Machine-learning estimates, not calculations

{"formula": "orthorhombic ScGe2(010)/hexagonal Pt2B(0001) junction", "xc": "ML-predicted r2SCAN+rVV10", "work of separation [J m⁻²]": 3.38}
{"formula": "Pm-3m YZn(110) on I4/mmm Pt2Si(101)", "xc": "ML-predicted r2SCAN+rVV10", "work of separation [J m⁻²]": 3.37}
{"formula": "hexagonal Zr(10-10)/hexagonal AlN(11-20) junction", "xc": "ML-predicted r2SCAN+rVV10", "remark": "this method failed a lab check: work of separation", "work of separation [J m⁻²]": 2.79}
{"formula": "Pb(111)–HfO2(001) (tetragonal zirconia type) interface", "xc": "ML-predicted r2SCAN+rVV10", "remark": "this method failed a lab check: a work of adhesion's change between two substrates", "work of separation [J m⁻²]": 0.45}
{"formula": "P63/mmc Hf2S(10-12) on P4/mbm Hf3Si2(100)", "xc": "ML-predicted r2SCAN+rVV10", "work of separation [J m⁻²]": 3.37}
{"formula": "monoclinic Bi2O3(10-1)/monoclinic As2Te3(001) junction", "xc": "ML-predicted r2SCAN+rVV10", "work of separation [J m⁻²]": 0.28}
{"formula": "Pb(001) on GaPO4(01−12) (berlinite structure)", "xc": "ML-predicted r2SCAN+rVV10", "remark": "this method failed a lab check: a work of adhesion's change between two substrates", "work of separation [J m⁻²]": 0.33}
{"formula": "I4/mcm CoSn2(101) on P63/mmc GaS(0001)", "xc": "ML-predicted r2SCAN+rVV10", "remark": "this method failed a lab check: work of separation", "work of separation [J m⁻²]": 0.24}
{"formula": "fcc Ac(111)/orthorhombic Al4CO4(110) junction", "xc": "ML-predicted r2SCAN+rVV10", "remark": "this method failed a lab check: work of separation", "work of separation [J m⁻²]": 1.52}
{"formula": "α-Ga(111)/tetragonal Na3PaF8(110) junction", "xc": "ML-predicted r2SCAN+rVV10", "remark": "this method failed a lab check: work of separation", "work of separation [J m⁻²]": 0.4}
{"formula": "Zn(0001)–fluorite-structured PbF2(110) interface", "xc": "ML-predicted r2SCAN+rVV10", "remark": "this method failed a lab check: a work of adhesion's change between two substrates", "work of separation [J m⁻²]": 0.34}
{"formula": "cubic TiIr3(110)/perovskite YScO3(100) junction", "xc": "ML-predicted r2SCAN+rVV10", "remark": "this method failed a lab check: work of separation", "work of separation [J m⁻²]": 2.42}